Estimated by a model fitted to DFT

{"compound": "Fm-3m DyH2(111)/P6/mmm LaGa2(0001) interface", "method": "estimated r²SCAN+rVV10", "work of separation [J/m²]": 1.82}
{"compound": "R-3m PdCoO2(01-12)/C2/c ZnSiO3(110) interface", "method": "estimated r²SCAN+rVV10", "remark": "this method failed a lab check: work of separation", "work of separation [J/m²]": 0.99}
{"compound": "Fm-3m TbAs(100)/R-3m Y2C(0001) interface", "method": "estimated r²SCAN+rVV10", "work of separation [J/m²]": 1.93}
{"compound": "P212121 GeF2(100) on P42/mbc SeO2(100)", "method": "estimated r²SCAN+rVV10", "work of separation [J/m²]": 0.31}
{"compound": "Pm-3m LiTl(111)/Fm-3m Pd(100) interface", "method": "estimated r²SCAN+rVV10", "work of separation [J/m²]": 2.96}
{"compound": "Sr(001) on SrO(110) (rock salt structure)", "method": "estimated r²SCAN+rVV10", "remark": "this method failed a lab check: a work of adhesion's change between two substrates", "work of separation [J/m²]": 1.13}
{"compound": "Hf(0001) coating on ZnWO4(010) (wolframite type)", "method": "estimated r²SCAN+rVV10", "remark": "this method failed a lab check: a work of adhesion's change between two substrates", "work of separation [J/m²]": 2.77}
{"compound": "R-3m Ba2NF(10-14)/Fd-3m ZnGa2O4(100) interface", "method": "estimated r²SCAN+rVV10", "work of separation [J/m²]": 1.86}
{"compound": "Cmcm BaPd(111)/P-3m1 TiSe2(0001) interface", "method": "estimated r²SCAN+rVV10", "work of separation [J/m²]": 1.27}
{"compound": "CuPd(110) on TiN(110) (rock salt structure)", "method": "estimated r²SCAN+rVV10", "remark": "this method has passed no lab check, and failed one on pairs that react", "work of separation [J/m²]": 3.28}
{"compound": "Pm-3m HfIr3(111)/R-3m PdCoO2(01-15) interface", "method": "estimated r²SCAN+rVV10", "work of separation [J/m²]": 3.06}
{"compound": "Pm-3m LaSn3(110)/I4/mcm Ta2Ni(101) interface", "method": "estimated r²SCAN+rVV10", "work of separation [J/m²]": 3.16}
{"compound": "P2_13 CoSi(100)/Fm-3m LiF(100) interface", "method": "estimated r²SCAN+rVV10", "remark": "this method failed a lab check: work of separation", "work of separation [J/m²]": 0.36}
{"compound": "P6_3/mmc Tc(0001)/P-6m2 MoP(10-11) interface", "method": "estimated r²SCAN+rVV10", "work of separation [J/m²]": 4.45}
{"compound": "P4/mbm V3B2(110) on P63/mmc Ru(0001)", "method": "estimated r²SCAN+rVV10", "work of separation [J/m²]": 5.81}
{"compound": "Fm-3m Ir(110)/Pm-3m LiTl(100) interface", "method": "estimated r²SCAN+rVV10", "work of separation [J/m²]": 3.27}